Surrogate-model predictions for real and hypothetical materials

When amorphous Si95B5 is calculated with ML-r2SCAN (remark: a learned potential made the glass; the modulus is about 15% above a fully relaxed glass's), the Young's modulus (Y) is 102 GPa.
When melt-quenched amorphous Al$_{0.56}$Si$_{0.44}$O$_{1.23}$N$_{0.327}$ is calculated with ML-r2SCAN+rVV10 (remark: a learned potential made the glass), the Young's modulus (Y) is 142 GPa.
We ran ML-r2SCAN+rVV10 on melt-quenched amorphous 47.6HfO$_2$·19Nb$_2$O$_5$·33.3GeO$_2$ (remark: a learned potential made the glass) and found that its Young's modulus (Y) is 89 GPa.
We ran ML-r2SCAN+rVV10 on melt-quenched amorphous 78SiO$_2$·11.6Al$_2$O$_3$·10.4B$_2$O$_3$ (remark: a learned potential made the glass) and found that its Young's modulus (Y) is 63 GPa.
We ran ML-r2SCAN+rVV10 on melt-quenched amorphous 91.9HfO$_2$·8.1B$_2$O$_3$ (remark: a learned potential made the glass) and found that its Young's modulus (Y) is 141 GPa.
When melt-quenched amorphous (ZnO)$_{0.789}$(In$_2$O$_3$)$_{0.111}$(SnO$_2$)$_{0.1}$ is calculated with ML-r2SCAN+rVV10 (remark: a learned potential made the glass), the Young's modulus (Y) is 101 GPa.
We ran ML-r2SCAN+rVV10 on melt-quenched amorphous 78.9SnO$_2$·15.8ZnO·2.6Al$_2$O$_3$·2.6Ga$_2$O$_3$ (remark: a learned potential made the glass) and found that its Young's modulus (Y) is 127 GPa.
When melt-quenched amorphous 44.6Al$_2$O$_3$·34.7SiO$_2$·12.4B$_2$O$_3$·8.3Y$_2$O$_3$ is calculated with ML-r2SCAN+rVV10 (remark: a learned potential made the glass), the Young's modulus (Y) is 103 GPa.
We ran ML-r2SCAN+rVV10 on melt-quenched amorphous Al$_{0.65}$Si$_{0.35}$O$_{1.324}$N$_{0.234}$ (remark: a learned potential made the glass) and found that its Young's modulus (Y) is 141 GPa.
We ran ML-r2SCAN on a-Fe$_{74}$Ta$_{15}$Co$_{11}$ (remark: a learned potential made the glass; the modulus is about 15% above a fully relaxed glass's) and found that its Young's modulus (Y) is 154 GPa.
When amorphous W52B33Si12Ta3 is calculated with ML-r2SCAN (remark: a learned potential made the glass; the modulus is about 15% above a fully relaxed glass's), the Young's modulus (Y) is 277 GPa.
We ran ML-r2SCAN+rVV10 on amorphous Al84P13S3 oxide (remark: a learned potential made the glass) and found that its Young's modulus (Y) is 133 GPa.
We ran ML-r2SCAN+rVV10 on melt-quenched amorphous 79.5TiO$_2$·20.5B$_2$O$_3$ (remark: a learned potential made the glass) and found that its Young's modulus (Y) is 93 GPa.
When melt-quenched amorphous 70.1SiO$_2$·29.9Y$_2$O$_3$ is calculated with ML-r2SCAN+rVV10 (remark: a learned potential made the glass), the Young's modulus (Y) is 91 GPa.
We ran ML-r2SCAN+rVV10 on amorphous Co38Y35La22Al5 oxide (remark: a learned potential made the glass) and found that its Young's modulus (Y) is 96 GPa.
We ran ML-r2SCAN+rVV10 on melt-quenched amorphous W$_{0.84}$Y$_{0.09}$Si$_{0.07}$O$_{1.118}$N$_{1.118}$ (remark: a learned potential made the glass) and found that its Young's modulus (Y) is 106 GPa.
We ran ML-r2SCAN+rVV10 on melt-quenched amorphous 78.8SiO$_2$·16.4Al$_2$O$_3$·4.8B$_2$O$_3$ (remark: a learned potential made the glass) and found that its Young's modulus (Y) is 71 GPa.
We ran ML-r2SCAN+rVV10 on melt-quenched amorphous 34.2Ga$_2$O$_3$·36.2GeO$_2$·29.5ZrO$_2$ (remark: a learned potential made the glass) and found that its Young's modulus (Y) is 103 GPa.
When a-Mo$_{67}$Ni$_{20}$B$_{13}$ is calculated with ML-r2SCAN (remark: a learned potential made the glass; the modulus is about 15% above a fully relaxed glass's), the Young's modulus (Y) is 188 GPa.
When melt-quenched amorphous 29.9Al$_2$O$_3$·51.9HfO$_2$·18.2ZrO$_2$ is calculated with ML-r2SCAN+rVV10 (remark: a learned potential made the glass), the Young's modulus (Y) is 152 GPa.
When amorphous S77W13Nb10 oxide is calculated with ML-r2SCAN+rVV10 (remark: a learned potential made the glass), the Young's modulus (Y) is 43 GPa.
When amorphous Sb15Ge12Si6Se67 is calculated with ML-r2SCAN+rVV10 (remark: a learned potential made the glass), the Young's modulus (Y) is 15 GPa.
When melt-quenched amorphous 74.6ZnO·8.1Ga$_2$O$_3$·13GeO$_2$·4.3ZrO$_2$ is calculated with ML-r2SCAN+rVV10 (remark: a learned potential made the glass), the Young's modulus (Y) is 92 GPa.
We ran ML-r2SCAN+rVV10 on amorphous In55Zn27Si18 oxide (remark: a learned potential made the glass) and found that its Young's modulus (Y) is 97 GPa.
We ran ML-r2SCAN+rVV10 on melt-quenched amorphous 54GeO$_2$·46SiO$_2$ (remark: a learned potential made the glass) and found that its Young's modulus (Y) is 54 GPa.
We ran ML-r2SCAN+rVV10 on melt-quenched amorphous 65ZnO·22WO$_3$·13SiO$_2$ (remark: a learned potential made the glass) and found that its Young's modulus (Y) is 66 GPa.
We ran ML-r2SCAN+rVV10 on amorphous Ti48Ta31Al21 oxide (remark: a learned potential made the glass) and found that its Young's modulus (Y) is 112 GPa.
We ran ML-r2SCAN on a-Ir$_{54}$Zr$_{42}$P$_4$ (remark: a learned potential made the glass; the modulus is about 15% above a fully relaxed glass's) and found that its Young's modulus (Y) is 126 GPa.
When amorphous Zr74Ti12Al10W4 is calculated with ML-r2SCAN (remark: a learned potential made the glass; the modulus is about 15% above a fully relaxed glass's), the Young's modulus (Y) is 75 GPa.
We ran ML-r2SCAN+rVV10 on amorphous Sb45Ge8Se47 (remark: a learned potential made the glass) and found that its Young's modulus (Y) is 22 GPa.
We ran ML-r2SCAN+rVV10 on melt-quenched amorphous Rh$_{39}$Te$_{13}$S$_{48}$ (remark: a learned potential made the glass) and found that its Young's modulus (Y) is 60 GPa.
We ran ML-r2SCAN+rVV10 on melt-quenched amorphous Ga$_{15}$W$_4$Te$_{81}$ (remark: a learned potential made the glass) and found that its Young's modulus (Y) is 22 GPa.